Formula & Symmetry & System & Method & Energy of formation [eV] \\
\hline
Y-Pd-Cd compound YPd$_{2}$Cd & Fm$\bar{3}$m, #225 & neutral yttrium-site vacancy, yttrium chemical potential at its upper limit & ML-r2SCAN & 3.07 \\
V-Fe compound V$_{13}$Fe$_{2}$ & P$\bar{1}$, #2 & neutral iron-site vacancy, iron chemical potential at its upper limit & ML-r2SCAN & 2.77 \\
SrPt3Si2 & P63/mmc & neutral Pt vacancy, Pt-rich & ML-r2SCAN & 1.47 \\
Sr3Al2O6 & R3c & neutral O vacancy, O-rich & ML-r2SCAN & 6.29 \\
lutetium magnesium germanide (LuMgGe) & Pnma, #62 & neutral lutetium-site vacancy, lutetium chemical potential at its upper limit & ML-r2SCAN & 1.81 \\
La1 Mg2 O6 P1 & Cmcm, #63 & neutral phosphorus-site vacancy, phosphorus chemical potential at its upper limit & ML-r2SCAN & 13.51 \\
Ba4 N4 Si1 & C2, #5 & neutral nitrogen-site vacancy, nitrogen chemical potential at its upper limit & ML-r2SCAN & 1.80 \\
RbAuPb2 & Cmcm & neutral Pb vacancy, Pb-rich & ML-r2SCAN & 0.81 \\
perovskite NdCrO$_{3}$ & - & neutral neodymium-site vacancy, neodymium chemical potential at its upper limit & ML-r2SCAN+rVV10 & 10.17 \\
zinc beryllium oxide (ZnBe$_{7}$O$_{8}$) & P$\bar{4}$2m, #111 & neutral zinc-site vacancy, zinc chemical potential at its upper limit & ML-r2SCAN & 6.11 \\
calcium tin sulfide (CaSn$_{2}$S$_{4}$) & Ama2, #40 & neutral sulfur-site vacancy, sulfur chemical potential at its upper limit & ML-r2SCAN & 1.43 \\
Ba4 Br1 Sb1 Se2 & I4/mmm, #139 & neutral bromine-site vacancy, bromine chemical potential at its upper limit & ML-r2SCAN+rVV10 & 4.34 \\
O9 Sb1 V3 & Cc, #9 & neutral antimony-site vacancy, antimony chemical potential at its upper limit & ML-r2SCAN & 5.00 \\
scandium copper manganese selenide (Sc$_{2}$CuMnSe$_{5}$) & P4/mbm, #127 & neutral copper-site vacancy, copper chemical potential at its upper limit & ML-r2SCAN & 0.81 \\
calcium nitride (Ca$_{2}$N) & R$\bar{3}$m, #166 & neutral nitrogen-site vacancy, nitrogen chemical potential at its upper limit & ML-r2SCAN & 3.22 \\
O2 Ru2 Sr2 Ta2 Zn1 & I4/mmm, #139 & neutral ruthenium-site vacancy, ruthenium chemical potential at its upper limit & ML-r2SCAN & 1.79 \\